Surrogate-model predictions

* Cu₃Al(001) deposited on Sb₂Te₃(0001): ML-r2SCAN+rVV10 (remark: this method failed a lab check: work of separation) work of separation per unit area 0.88 J/m²
* ZrTe(11-20) deposited on Zr₂InN(0001): ML-r2SCAN+rVV10 work of separation per unit area 2.51 J/m²
* Ag(111) deposited on Sb₂AsS₂(20-1): ML-r2SCAN+rVV10 (remark: this method failed a lab check: work of separation) work of separation per unit area 0.86 J/m²
* ScPd₃(100) deposited on Bi₂MoO₆(100): ML-r2SCAN+rVV10 (remark: this method failed a lab check: work of separation) work of separation per unit area 2 J/m²
* Pt₂Si(112) deposited on TiSi₂(001) (Cmcm): ML-r2SCAN+rVV10 work of separation per unit area 2.84 J/m²
* Pm-3m MgPd(110) on Pnma Ca2Ge(100): ML-r2SCAN+rVV10 (remark: this method failed a lab check: work of separation) work of separation per unit area 1.29 J/m²
* InAs(110) deposited on Cu₂ZnGeS₄(110): ML-r2SCAN+rVV10 work of separation per unit area 0.79 J/m²
* Mo₃Al₂C(100) deposited on TaMoN(001): ML-r2SCAN+rVV10 work of separation per unit area 2.84 J/m²
* TiGa₃(001) deposited on NaMgF₃(101): ML-r2SCAN+rVV10 (remark: this method failed a lab check: work of separation) work of separation per unit area 1 J/m²
* Mg(10-11) deposited on Cu₂SiS₃(010): ML-r2SCAN+rVV10 (remark: this method failed a lab check: work of separation) work of separation per unit area 1.27 J/m²
* AcOCl(001) deposited on ZnTe(110): ML-r2SCAN+rVV10 work of separation per unit area 0.33 J/m²
* Ni₃B(010) deposited on TaN(11-20) (P-6m2): ML-r2SCAN+rVV10 work of separation per unit area 4.32 J/m²
* Pm-3m KZnF3(110) on Cmcm BaPdS2(010): ML-r2SCAN+rVV10 work of separation per unit area 0.68 J/m²
* P63/mmc Cd(10-10) on Im-3m Li(110): ML-r2SCAN+rVV10 work of separation per unit area 1.47 J/m²
* WSe₂(0001) deposited on RuAl₂(001): ML-r2SCAN+rVV10 work of separation per unit area 0.53 J/m²
* KMnF₃(100) deposited on cubic CdS(100): ML-r2SCAN+rVV10 work of separation per unit area 0.91 J/m²
* CrB(010) deposited on RbMnF₃(100): ML-r2SCAN+rVV10 (remark: this method failed a lab check: work of separation) work of separation per unit area 2.1 J/m²
* NbRh₃(110) deposited on Cu(111): ML-r2SCAN+rVV10 work of separation per unit area 3.59 J/m²
* K₂PtS₂(011) deposited on LiC(011): ML-r2SCAN+rVV10 work of separation per unit area 0.41 J/m²
* V(111) deposited on PdAs₂(111): ML-r2SCAN+rVV10 work of separation per unit area 5 J/m²
* P63/mmc Ru(0001) on Fm-3m Co2FeAl(110): ML-r2SCAN+rVV10 work of separation per unit area 4.82 J/m²
* TiB₂(0001) deposited on cubic CdS(111)B: ML-r2SCAN+rVV10 (remark: this method failed a lab check: work of separation) work of separation per unit area 3.78 J/m²
* Nb₃Sn(100) deposited on SmSF(001): ML-r2SCAN+rVV10 (remark: this method failed a lab check: work of separation) work of separation per unit area 2.08 J/m²
* P42/mnm SnO2(110) on Pmn21 AgCd2GaS4(010): ML-r2SCAN+rVV10 work of separation per unit area 1.17 J/m²